Estimated by a model fitted to DFT

According to ML-estimated r2SCAN+rVV10, AlGaN<sub>2</sub>(010) [Pmc2<sub>1</sub>] [wurtzite (10-10)] with an Os(10-10) [P6<sub>3</sub>/mmc] overlayer (remark: this method failed a lab check: work of separation) has a work of separation of 2.86 J/m2.
According to ML-estimated r2SCAN+rVV10, Im-3m W(100) on P4/mmm TaRu(111) has a work of separation of 5.79 J/m2.
According to ML-estimated r2SCAN+rVV10, Ni<sub>3</sub>S<sub>2</sub>(10-11) [R32] with an Y<sub>2</sub>C<sub>3</sub>(100) [I-43d] overlayer has a work of separation of 2.21 J/m2.
According to ML-estimated r2SCAN+rVV10, VNi<sub>3</sub>(001) [I4/mmm] with a HfTe<sub>2</sub>(0001) [P-3m1] overlayer has a work of separation of 1.46 J/m2.
According to ML-estimated r2SCAN+rVV10, LaScO<sub>3</sub>(001) [Pnma] with a GaAs(110) [F-43m] overlayer has a work of separation of 1.41 J/m2.
At the ML-estimated r2SCAN+rVV10 level, Fd-3m LaNi2(111) on R-3m B6O(10-11) (remark: this method failed a lab check: work of separation) shows a work of separation of 3.88 J/m2.
At the ML-estimated r2SCAN+rVV10 level, TbHg(100) [Pm-3m] with a MnAs(10-10) [P6<sub>3</sub>/mmc] overlayer shows a work of separation of 2.88 J/m2.
At the ML-estimated r2SCAN+rVV10 level, CoAl(110) on ZrO2(001) (tetragonal zirconia structure) (remark: this method failed a lab check: a work of adhesion's change between two substrates) shows a work of separation of 1.35 J/m2.
At the ML-estimated r2SCAN+rVV10 level, Hf<sub>2</sub>Si(001) [I4/mcm] with a ThP(100) [Fm-3m] overlayer shows a work of separation of 2.83 J/m2.
According to ML-estimated r2SCAN+rVV10, Nb<sub>3</sub>B<sub>4</sub>(001) [Immm] with a VTc(110) [Pm-3m] overlayer has a work of separation of 4.74 J/m2.
According to ML-estimated r2SCAN+rVV10, Ir(111) [Fm-3m] with a LaRh(010) [Cmcm] overlayer has a work of separation of 3.3 J/m2.
According to ML-estimated r2SCAN+rVV10, ZnSe(100) [F-43m] with a Th(111) [Fm-3m] overlayer (remark: this method failed a lab check: work of separation) has a work of separation of 1.83 J/m2.